BaMg$_{2}$F$_{8}$ (space group #12)
functional: ML-DFT-r2SCAN
hole effective mass m$_{h}$*: 5.2 m_e